{"formula": "MnZn4O5", "sg": "P3m1", "case": "300 K", "xc": "ML-r2SCAN meta-GGA", "isotope-pure lattice thermal conductivity (LTC) [W/(m·K)]": 27.4}